Values estimated by a neural network (not first-principles results).

Task: estimate the ML-r2SCAN with HSE06 band edges result for CoSi/GaP (001) (remark: this method failed a lab check).
Answer: Schottky barrier height for electrons 1.28 eV

Task: estimate the ML-r2SCAN+rVV10 result for cubic ZnS (110) with an anti-ThCr2Si2-type La2BiO2 (101) overlayer (remark: this method failed a lab check).
Answer: interface separation energy 0.79 J/m^2

Task: estimate the ML-r2SCAN+rVV10 result for SiGeN (P-1).
Answer: formation enthalpy -0.54 eV/atom

Task: estimate the ML-r2SCAN result for Ag3Au2Ga4 (P2/m).
Answer: formation enthalpy -0.03 eV/atom

Task: estimate the ML-r2SCAN+rVV10 result for a-Nb0.61La0.2Ti0.12Si0.07O2.21 (remark: a learned potential made the glass).
Answer: mass per unit volume 4.71 g/cc

Task: estimate the ML-HSE06 result for interstitial Pb in PbSiC2 (I-42d) (remark: further charges may be stable).
Answer: (1+/0) donor level above the valence band 1.64 eV

Q: What does ML-r2SCAN give for Ga4Sr8Na3Cl3O14 (P2_1/m) (remark: without LO-TO splitting)?
A: The maximum zone-center phonon frequency (no LO-TO splitting) is 726 cm-1.

Q: What does ML-r2SCAN give for Be3LiNOF8 (R3) (at 300 K)?
A: The isotopically pure lattice thermal conductivity is 1.64 W/m·K.

Task: estimate the ML-r2SCAN result for the NbSi/a-HfO2 interface, with 7 O/nm² at the interface (remark: a learned potential made the glass).
Answer: unrelaxed work of adhesion 2.79 J/m^2

Q: What does ML-r2SCAN give for LaPd2 (Fd-3m)?
A: The elastic shear modulus is 34.5 GPa.

Task: estimate the ML-HSE06+SOC result for the Al0.625Ga0.375As0.375Sb0.625–AlAs heterointerface, coherently strained to (001)-oriented Al0.9375Ga0.0625As (remark: this method failed a lab check).
Answer: valence band discontinuity ΔE_v (positive if higher in Al0.625Ga0.375As0.375Sb0.625) 1.15 eV

Task: estimate the ML-r2SCAN+rVV10 with HSE06 band edges result for the point defect N_Cu in C15H16ClCuN3O2 (P-1) (remark: further charges may be stable).
Answer: (1+/0) donor level above the valence band 0.70 eV

Q: What does ML-r2SCAN give for Sr2Co21Si28Pt8 (P-3m1)?
A: The elastic shear modulus is 81 GPa.

Task: estimate the ML-r2SCAN+rVV10 result for hexagonal Tb (0001) with a hexagonal BeO (11-20) overlayer (remark: this method failed a lab check).
Answer: interface separation energy 1.59 J/m^2

Task: estimate the ML-r2SCAN+D3 result for a-S0.68Ga0.21Sb0.11 (remark: a learned potential made the glass).
Answer: formation energy -0.37 eV/atom

Task: estimate the ML-r2SCAN+rVV10 with HSE06 band edges result for AgMg (110) on a LaOBr (001) substrate.
Answer: Schottky barrier height for electrons 1.19 eV